Predictions of a model fitted to DFT for real and hypothetical materials (not first-principles results)

With ML-r2SCAN, we obtain for FeGe on In2AsP(001) a specific interface energy γ_i of 1.4 J m⁻².

Calculations on a MoB/4H-SiC(000-1) Schottky contact with ML-r2SCAN yield a specific interface energy γ_i of 2.4 J m⁻².

Calculations on HfOs on InGaP2(110) with ML-r2SCAN yield a specific interface energy γ_i of 0.7 J m⁻².

With ML-r2SCAN, we obtain for a V3Si/BAs(110) Schottky contact a specific interface energy γ_i of 1.1 J m⁻².

Calculations on CaSn3 on CdS(000-1) with ML-r2SCAN yield a specific interface energy γ_i of -1.1 J m⁻².

Calculations on an Y3Au2/ZnO(10-10) Schottky contact with ML-r2SCAN yield a specific interface energy γ_i of -4.6 J m⁻².

With ML-r2SCAN, we obtain for a ZrGe2/CdTe(001) Schottky contact a specific interface energy γ_i of 0.2 J m⁻².

Calculations on Pt3Te4 on In2AsP(001) with ML-r2SCAN yield a specific interface energy γ_i of 0.5 J m⁻².

Calculations on TaAl3 on Ge(001) with ML-r2SCAN yield a specific interface energy γ_i of 1.2 J m⁻².

With ML-r2SCAN, we obtain for a Pd2Ge/Si(111) Schottky contact, with Ga segregation a specific interface energy γ_i of 0.4 J m⁻².

With ML-r2SCAN, we obtain for a TaNi2/InAlAs2(110) Schottky contact a specific interface energy γ_i of 1.0 J m⁻².

With ML-r2SCAN, we obtain for IrO2 on ZnTe(001) a specific interface energy γ_i of -0.8 J m⁻².

Calculations on a ScIn3/AlN(0001) Schottky contact with ML-r2SCAN yield a specific interface energy γ_i of 1.4 J m⁻².

Calculations on a Ru2Si/Ge(100) Schottky contact with ML-r2SCAN yield a specific interface energy γ_i of 0.8 J m⁻².

Calculations on a Pd3Sn/AlN(000-1) Schottky contact with ML-r2SCAN yield a specific interface energy γ_i of 2.1 J m⁻².

Calculations on TaPd2 on InAlAs2(110) with ML-r2SCAN yield a specific interface energy γ_i of 0.6 J m⁻².

Calculations on a VIr3/InAs(100) Schottky contact with ML-r2SCAN yield a specific interface energy γ_i of 1.3 J m⁻².

With ML-r2SCAN, we obtain for a Ti2AlC/ZnSe(001) Schottky contact a specific interface energy γ_i of -0.7 J m⁻².

Calculations on Mg2Er on 3C-SiC(001) with ML-r2SCAN yield a specific interface energy γ_i of 1.3 J m⁻².

Calculations on Pd3Sn on α-Ga2O3(0001) with ML-r2SCAN yield a specific interface energy γ_i of 1.6 J m⁻².

With ML-r2SCAN, we obtain for a RhSi/AlGaN2(000-1) Schottky contact a specific interface energy γ_i of 1.7 J m⁻².

With ML-r2SCAN, we obtain for a Ca/GaP(110) Schottky contact a specific interface energy γ_i of -2.5 J m⁻².

Calculations on a LaB6/Cd2SeTe(110) Schottky contact with ML-r2SCAN yield a specific interface energy γ_i of 0.8 J m⁻².

Calculations on a Ni2B/ZnO(10-10) Schottky contact with ML-r2SCAN yield a specific interface energy γ_i of 1.7 J m⁻².

With ML-r2SCAN, we obtain for NiAs2 on ZnO(0001) a specific interface energy γ_i of 1.4 J m⁻².

Calculations on a ZrSi2/InAlP2(001) Schottky contact with ML-r2SCAN yield a specific interface energy γ_i of -0.2 J m⁻².

Calculations on an YAg/AlN(000-1) Schottky contact with ML-r2SCAN yield a specific interface energy γ_i of 1.2 J m⁻².

With ML-r2SCAN, we obtain for WP2 on InAlAs2(110) a specific interface energy γ_i of 1.5 J m⁻².

With ML-r2SCAN, we obtain for a NbZn3/InAs(100) Schottky contact a specific interface energy γ_i of 0.8 J m⁻².

With ML-r2SCAN, we obtain for a PtSn2/ZnO(10-10) Schottky contact a specific interface energy γ_i of 1.0 J m⁻².

With ML-r2SCAN, we obtain for a Ti3Ga/GaN(10-10) Schottky contact a specific interface energy γ_i of -0.9 J m⁻².

With ML-r2SCAN, we obtain for PdPb2 on BP(001) a specific interface energy γ_i of 0.9 J m⁻².